Na<sub>2</sub>Ru<sub>2</sub>PbO<sub>7</sub> is characterized by an ML-estimated index of refraction of 3.04.